Estimates from a network trained on simulations (not simulated directly)

formula; functional; result
melt-quenched amorphous Sc2O3-Y2O3-SiO2 (molar ratio 27.5:25.2:47.3); an ML model of a learned potential; density 3.9 g/cm³
interface between CoAl and Ge (110); ML-DFT-r2SCAN; interface energy 1.3 J/m²